Estimates for ideal, clean interfaces

orthorhombic tungsten diphosphide (010)/tetragonal copper dialuminide (101) interface / ML-predicted r²SCAN+rVV10 / work of separation: 1.8 J m-2